crystal & space group & case & functional & remark & result \\
\hline
amorphous SiO2/HfO2 with an oxide layer of 75% Ca and 25% Ba & - & - & ML-r²SCAN & a learned potential made the glass; this method failed a lab check; the HfO2 is largely crystalline & V$_{t}$ shift -1.045 V \\
Sr$_{3}$Pt$_{3}$Si & No. 59 & - & ML-r²SCAN & - & estimated electronic band gap 0.00 eV \\
W$_{2}$Be$_{3}$Si & No. 212 & - & ML-r²SCAN & - & bulk modulus 236 GPa \\
CaIrO$_{3}$ (calcium iridate) & No. 148 & (10$\bar{1}$1) slab & ML-RPBE & - & O adsorption energy (RPBE) 1.23 eV \\
MgSnP$_{14}$ & No. 62 & - & ML-HSE06 & - & estimated electronic band gap 1.99 eV \\
Fd-3m LaMg2(111) on P63mc CdSe(10-10) & - & - & ML-r2SCAN+rVV10 & this method failed a lab check & work of separation W$_{sep}$ 1.62 J/m2 \\
TaSn$_{2}$/BAs(001) interface & - & - & ML-r²SCAN & - & interface energy 0.95 J/m2 \\
CuSCN (copper(I) thiocyanate) & No. 160 & Sn$_{\mathrm{S}}$ center & ML-HSE06 & further charges may be stable & (0/-1) charge transition level above the VBM 1.65 eV \\
MgHf$_{4}$Ga$_{4}$ & No. 139 & - & ML-r²SCAN & - & modulus of elasticity in shear 60 GPa \\
Fm$\bar{3}$m SrTe(100) on top of Pnma GeS(100) & - & - & ML-r2SCAN+rVV10 & this method failed a lab check & work of separation W$_{sep}$ 0.40 J/m2 \\
WFeRhSn & No. 8 & - & ML-r²SCAN & - & bare plasma frequency ω$_{pl}$ 2.78 eV \\
junction between LaAl$_{x}$Sc$_{1-x}$O$_{3}$ (x = 0.5) and BaZr$_{x}$Sn$_{1-x}$O$_{3}$ (x = 0.5) on Y$_{0.5}$Bi$_{0.5}$ScO$_{3}$(001) & - & - & an ML model of a dielectric-dependent hybrid with spin–orbit coupling & this method failed a lab check & conduction-band edge of the second layer above that of the first layer -0.07 eV \\